Within ML-HSE06 with spin–orbit coupling, the In0.8125Ga0.1875As0.875Sb0.125/HgCdS (Hg content 56.25%) heterojunction, (001) orientation, at the in-plane lattice constant of InP (remark: this method failed a lab check) is found to have a valence-band edge of In0.8125Ga0.1875As0.875Sb0.125 above that of Hg0.5625Cd0.4375S of 1.07 eV.

Within ML-HSE06 with spin–orbit coupling, the AlGaAs (Al content 93.75%)/GaPSb (Sb content 25%) heterojunction, (001) orientation, at the in-plane lattice constant of GaAs (remark: this method failed a lab check) is found to have a valence-band edge of Al0.9375Ga0.0625As above that of GaP0.75Sb0.25 of -0.64 eV.

Within ML-HSE06 with spin–orbit coupling, the ZnCdSe (Zn content 25%)/AlSb heterojunction, (001) orientation, at the in-plane lattice constant of In0.125Al0.875Sb (remark: this method failed a lab check) is found to have a valence-band edge of Zn0.25Cd0.75Se above that of AlSb of -0.98 eV.

the AlGaAs (Al content 12.5%)/InAlSb (In content 6.25%) heterojunction, (110) orientation, at the in-plane lattice constant of GaAs0.4375P0.5625 was studied in ML-HSE06 with spin–orbit coupling (remark: this method failed a lab check), where its valence-band edge of Al0.125Ga0.875As above that of In0.0625Al0.9375Sb equals -0.89 eV.

Within ML-HSE06 with spin–orbit coupling, the InAlP (In content 6.25%)/In0.3125Al0.1875Ga0.5P heterojunction, (001) orientation, at the in-plane lattice constant of GaAs (remark: this method failed a lab check) is found to have a valence-band edge of In0.0625Al0.9375P above that of In0.3125Al0.1875Ga0.5P of -0.34 eV.

Within ML-HSE06 with spin–orbit coupling, the MgSeTe (Te content 75%)/Hg0.4375Zn0.0625Mg0.5Se0.3125Te0.6875 heterojunction, (001) orientation, at the in-plane lattice constant of InAs (remark: this method failed a lab check) is found to have a valence-band edge of MgSe0.25Te0.75 above that of Hg0.4375Zn0.0625Mg0.5Se0.3125Te0.6875 of -0.51 eV.

Within ML-HSE06 with spin–orbit coupling, Zn0.5Cd0.5S/AlAs on GaAs(001) (remark: this method failed a lab check) is found to have a valence-band edge of Zn0.5Cd0.5S above that of AlAs of -1.08 eV.

Within ML-HSE06 with spin–orbit coupling, the MgSTe (Te content 12.5%)/Al0.8125Ga0.1875As0.6875Sb0.3125 heterojunction, (001) orientation, at the in-plane lattice constant of GaAs0.375Sb0.625 (remark: this method failed a lab check) is found to have a valence-band edge of MgS0.875Te0.125 above that of Al0.8125Ga0.1875As0.6875Sb0.3125 of -1.67 eV.

the In0.125Ga0.875As0.625P0.375/AlAsP (P content 81.25%) heterojunction, (001) orientation, at the in-plane lattice constant of MgS was studied in ML-HSE06 with spin–orbit coupling (remark: this method failed a lab check), where its valence-band edge of In0.125Ga0.875As0.625P0.375 above that of AlAs0.1875P0.8125 equals 0.73 eV.

Within ML-HSE06 with spin–orbit coupling, the InGaAs (In content 43.75%)/ZnSe heterojunction, (110) orientation, at the in-plane lattice constant of GaAs (remark: this method failed a lab check) is found to have a valence-band edge of In0.4375Ga0.5625As above that of ZnSe of 1.16 eV.

Si0.0625Ge0.84375Sn0.09375/Si0.96875Ge0.03125 on GaAs(001) was studied in ML-HSE06 with spin–orbit coupling (remark: this method failed a lab check), where its valence-band edge of Si0.0625Ge0.84375Sn0.09375 above that of Si0.96875Ge0.03125 equals 0.74 eV.

Within ML-HSE06 with spin–orbit coupling, Al0.9375Ga0.0625N/In0.125Al0.4375Ga0.4375N on GaN(0001) (remark: this method failed a lab check) is found to have a valence-band edge of Al0.9375Ga0.0625N above that of In0.125Al0.4375Ga0.4375N of -0.36 eV.

Within ML-HSE06 with spin–orbit coupling, the ZnSe/AlAs heterojunction, (001) orientation, at the in-plane lattice constant of AlAs0.9375P0.0625 (remark: this method failed a lab check) is found to have a valence-band edge of ZnSe above that of AlAs of -0.45 eV.

Within ML-HSE06 with spin–orbit coupling, the CdS/Zn0.25Cd0.75S0.8125Se0.1875 heterojunction, (001) orientation, at the in-plane lattice constant of GaSb (remark: this method failed a lab check) is found to have a valence-band edge of CdS above that of Zn0.25Cd0.75S0.8125Se0.1875 of -0.21 eV.

Within ML-HSE06 with spin–orbit coupling, In0.5625Ga0.4375As/Si0.3125Ge0.6875 on Si0.5Ge0.5(110) (remark: this method failed a lab check) is found to have a valence-band edge of In0.5625Ga0.4375As above that of Si0.3125Ge0.6875 of 0.02 eV.

Within ML-HSE06 with spin–orbit coupling, the SiGe (Ge content 25%)/SiGe (Ge content 28.125%) heterojunction, (001) orientation, at the in-plane lattice constant of Si0.75Ge0.25 (remark: this method failed a lab check) is found to have a valence-band edge of Si0.75Ge0.25 above that of Si0.71875Ge0.28125 of -0.03 eV.

the InAsP (P content 31.25%)/InP heterojunction, (110) orientation, at the in-plane lattice constant of GaP was studied in ML-HSE06 with spin–orbit coupling (remark: this method failed a lab check), where its valence-band edge of InAs0.6875P0.3125 above that of InP equals 0.49 eV.

the Si0.875Ge0.0625Sn0.0625/Ge heterojunction, (110) orientation, at the in-plane lattice constant of GaAs was studied in ML-HSE06 with spin–orbit coupling (remark: this method failed a lab check), where its valence-band edge of Si0.875Ge0.0625Sn0.0625 above that of Ge equals -0.47 eV.

the CdS/In0.5Ga0.5As0.9375P0.0625 heterojunction, (001) orientation, at the in-plane lattice constant of AlSb was studied in ML-HSE06 with spin–orbit coupling (remark: this method failed a lab check), where its valence-band edge of CdS above that of In0.5Ga0.5As0.9375P0.0625 equals -1.28 eV.

Within ML-HSE06 with spin–orbit coupling, the InGaAs (In content 75%)/In0.5625Ga0.4375As0.5Sb0.5 heterojunction, (001) orientation, at the in-plane lattice constant of InP (remark: this method failed a lab check) is found to have a valence-band edge of In0.75Ga0.25As above that of In0.5625Ga0.4375As0.5Sb0.5 of -0.52 eV.

the GaAsSb (Sb content 68.75%)/In0.375Al0.625As0.875Sb0.125 heterojunction, (001) orientation, at the in-plane lattice constant of In0.125Al0.875Sb was studied in ML-HSE06 with spin–orbit coupling (remark: this method failed a lab check), where its valence-band edge of GaAs0.3125Sb0.6875 above that of In0.375Al0.625As0.875Sb0.125 equals 0.50 eV.

Within ML-HSE06 with spin–orbit coupling, Ge0.875Sn0.125/Zn0.4375Mg0.5625S on Ge(001) (remark: this method failed a lab check) is found to have a valence-band edge of Ge0.875Sn0.125 above that of Zn0.4375Mg0.5625S of 2.46 eV.

Within ML-HSE06 with spin–orbit coupling, Al0.0625Ga0.9375As0.5625Sb0.4375/GaSb on GaSb(110) (remark: this method failed a lab check) is found to have a valence-band edge of Al0.0625Ga0.9375As0.5625Sb0.4375 above that of GaSb of -0.17 eV.

Within ML-HSE06 with spin–orbit coupling, ZnSe/In0.5625Al0.4375As on AlP(001) (remark: this method failed a lab check) is found to have a valence-band edge of ZnSe above that of In0.5625Al0.4375As of -0.91 eV.

Within ML-HSE06 with spin–orbit coupling, the AlGaP (Al content 12.5%)/AlAs heterojunction, (110) orientation, at the in-plane lattice constant of Al0.8125Ga0.1875P (remark: this method failed a lab check) is found to have a valence-band edge of Al0.125Ga0.875P above that of AlAs of -0.22 eV.

the Ge/InAlP (In content 25%) heterojunction, (110) orientation, at the in-plane lattice constant of ZnSe0.9375Te0.0625 was studied in ML-HSE06 with spin–orbit coupling (remark: this method failed a lab check), where its valence-band edge of Ge above that of In0.25Al0.75P equals 1.45 eV.

the MgZnO (Mg content 31.25%)/AlGaN (Al content 81.25%) heterojunction, (0001) orientation, at the in-plane lattice constant of ZnO was studied in ML-HSE06 with spin–orbit coupling (remark: this method failed a lab check), where its valence-band edge of Mg0.3125Zn0.6875O above that of Al0.8125Ga0.1875N equals 0.15 eV.

the MgS0.25Se0.625Te0.125/Cd0.4375Mg0.5625S0.375Se0.625 heterojunction, (001) orientation, at the in-plane lattice constant of InP was studied in ML-HSE06 with spin–orbit coupling (remark: this method failed a lab check), where its valence-band edge of MgS0.25Se0.625Te0.125 above that of Cd0.4375Mg0.5625S0.375Se0.625 equals 0.19 eV.

Within ML-HSE06 with spin–orbit coupling, the AlPSb (Sb content 12.5%)/AlAs heterojunction, (110) orientation, at the in-plane lattice constant of GaAs (remark: this method failed a lab check) is found to have a valence-band edge of AlP0.875Sb0.125 above that of AlAs of 0.03 eV.

Within ML-HSE06 with spin–orbit coupling, the In0.75Al0.25As0.5625P0.4375/InGaAs (In content 6.25%) heterojunction, (110) orientation, at the in-plane lattice constant of InP (remark: this method failed a lab check) is found to have a valence-band edge of In0.75Al0.25As0.5625P0.4375 above that of In0.0625Ga0.9375As of -0.41 eV.

Within ML-HSE06 with spin–orbit coupling, In0.0625Al0.0625Ga0.875Sb/Al0.9375Ga0.0625As0.25Sb0.75 on GaP0.1875Sb0.8125(001) (remark: this method failed a lab check) is found to have a valence-band edge of In0.0625Al0.0625Ga0.875Sb above that of Al0.9375Ga0.0625As0.25Sb0.75 of 0.62 eV.

the Hg0.125Zn0.375Mg0.5S0.4375Se0.5625/SiGe (Ge content 81.25%) heterojunction, (001) orientation, at the in-plane lattice constant of Si0.0625Ge0.9375 was studied in ML-HSE06 with spin–orbit coupling (remark: this method failed a lab check), where its valence-band edge of Hg0.125Zn0.375Mg0.5S0.4375Se0.5625 above that of Si0.1875Ge0.8125 equals -1.78 eV.